Estimates from a network trained on simulations for real and hypothetical materials.

[ML-r²SCAN+rVV10 with HSE06 band edges] film of NaInS2(10-14) [R-3m] on SiO2(01-11) [P3221]: valence band offset of the film with respect to the substrate = 2.37 eV
[ML-r²SCAN+rVV10 with HSE06 band edges] film of SnWO4(100) [Pnna] on K3As(0001) [P63/mmc]: valence band offset of the film with respect to the substrate = -1.32 eV
[ML-r²SCAN+rVV10 with HSE06 band edges] film of CoF2(110) [P42/mnm] on Sb2Se3(100) [Pnma]: valence band offset of the film with respect to the substrate = -1.60 eV
[ML-r²SCAN+rVV10 with HSE06 band edges] film of CoAl2O4(100) [Fd-3m] on Ba4Ta2O9(0001) [P63/m]: valence band offset of the film with respect to the substrate = -0.52 eV
[ML-r²SCAN+rVV10 with HSE06 band edges] F-43m AlSb(110) on P63/mmc MoSe2(0001), fit 2: valence band offset of the film with respect to the substrate = 0.25 eV
[ML-r²SCAN+rVV10 with HSE06 band edges] film of Ba2BiSbO6(11-20) [R-3] on CuBSe2(110) [I-42d]: valence band offset of the film with respect to the substrate = -1.26 eV
[ML-r²SCAN+rVV10 with HSE06 band edges] film of NiWO4(120) [P2/c] on ZrO2(110) [P21/c]: valence band offset of the film with respect to the substrate = 0.20 eV
[ML-r²SCAN+rVV10 with HSE06 band edges] film of Cu2CdSnTe4(001) [I-42m] on GaSb(100) [F-43m], fit 2: valence band offset of the film with respect to the substrate = -0.61 eV
[ML-r²SCAN+rVV10 with HSE06 band edges] film of InGaP2(001) [P-4m2] [zincblende (100)] on BaSnO3(100) [Pm-3m]: valence band offset of the film with respect to the substrate = 1.84 eV
[ML-r²SCAN+rVV10 with HSE06 band edges] film of TlInSe2(110) [I4/mcm] on SnO2(101) [P42/mnm], fit 2: valence band offset of the film with respect to the substrate = 2.73 eV
[ML-r²SCAN+rVV10 with HSE06 band edges] film of Cu3TaSe4(110) [P-43m] on Dy2O3(110) [Ia-3] (remark: 4f levels left out): valence band offset of the film with respect to the substrate = 1.86 eV
[ML-r²SCAN+rVV10 with HSE06 band edges] film of CaF2(110) [Fm-3m] on MgTe(11-20) [P63mc]: valence band offset of the film with respect to the substrate = -5.14 eV
[ML-r²SCAN+rVV10 with HSE06 band edges] film of Ge(100) [Fd-3m] on Y6WO12(01-12) [R-3]: valence band offset of the film with respect to the substrate = 3.55 eV
[ML-r²SCAN+rVV10 with HSE06 band edges] film of InSbS3(001) [Pnma] on K3AuO(110) [Pm-3m]: valence band offset of the film with respect to the substrate = -1.67 eV
[ML-r²SCAN+rVV10 with HSE06 band edges] Pm-3m SrZrO3(100) on P42/mnm MgSb2O6(100): valence band offset of the film with respect to the substrate = 1.19 eV
[ML-r²SCAN+rVV10 with HSE06 band edges] film of NaCl(100) [Fm-3m] on AuSb2(110) [Pa-3]: valence band offset of the film with respect to the substrate = -2.93 eV
[ML-r²SCAN+rVV10 with HSE06 band edges] film of WSe2(0001) [P63/mmc] on SrHfO3(010) [Pnma]: valence band offset of the film with respect to the substrate = 1.52 eV
[ML-r²SCAN+rVV10 with HSE06 band edges] film of RbHgF3(110) [Pm-3m] on PtS(110) [P42/mmc]: valence band offset of the film with respect to the substrate = -1.33 eV
[ML-r²SCAN+rVV10 with HSE06 band edges] film of CuAlSe2(101) [I-42d] on Ge(111) [Fd-3m]: valence band offset of the film with respect to the substrate = -1.24 eV
[ML-r²SCAN+rVV10 with HSE06 band edges] film of SiS2(010) [Ibam] on BaCu2Se2(101) [Pnma]: valence band offset of the film with respect to the substrate = -2.59 eV
[ML-r²SCAN+rVV10 with HSE06 band edges] film of MoTe2(0001) [P63/mmc] on AlInAs2(100) [P-4m2] [zincblende (110)], fit 2: valence band offset of the film with respect to the substrate = 0.11 eV
[ML-r²SCAN+rVV10 with HSE06 band edges] P-3m1 SrMg2As2(0001) on R-3m Ba2NF(01-12), fit 2: valence band offset of the film with respect to the substrate = -0.02 eV
[ML-r²SCAN+rVV10 with HSE06 band edges] film of InSe(0001) [P63/mmc] on CdS(0001)B [P63mc], fit 3: valence band offset of the film with respect to the substrate = 0.01 eV
[ML-r²SCAN+rVV10 with HSE06 band edges] film of BiPO4(10-10) [P3121] on Y3TaO7(110) [C2221]: valence band offset of the film with respect to the substrate = -0.72 eV
[ML-r²SCAN+rVV10 with HSE06 band edges] film of BN(0001) [P63/mmc] on CdF2(110) [Fm-3m], fit 2: valence band offset of the film with respect to the substrate = 2.14 eV
[ML-r²SCAN+rVV10 with HSE06 band edges] Fd-3m Lu2Sn2O7(110) on C2/m Ca3V2O8(201): valence band offset of the film with respect to the substrate = 0.32 eV
[ML-r²SCAN+rVV10 with HSE06 band edges] film of GeF2(011) [P212121] on NaLuS2(0001) [R-3m], fit 2: valence band offset of the film with respect to the substrate = -1.73 eV
[ML-r²SCAN+rVV10 with HSE06 band edges] film of BaAgSb(10-12) [P63/mmc] on CuScO2(10-10) [P63/mmc]: valence band offset of the film with respect to the substrate = 2.46 eV
[ML-r²SCAN+rVV10 with HSE06 band edges] film of AgGaS2(101) [I-42d] on MnSe(100) [Fm-3m]: valence band offset of the film with respect to the substrate = -0.81 eV
[ML-r²SCAN+rVV10 with HSE06 band edges] film of CaGa4O7(20-1) [C2/c] on Ba2ZnN2(110) [I4/mmm]: valence band offset of the film with respect to the substrate = -2.80 eV
[ML-r²SCAN+rVV10 with HSE06 band edges] P63mc BeO(0001)B on C2/c ZnSiO3(100): valence band offset of the film with respect to the substrate = -0.07 eV
[ML-r²SCAN+rVV10 with HSE06 band edges] Fm-3m KH(100) on I41/a BaMoO4(001): valence band offset of the film with respect to the substrate = 2.51 eV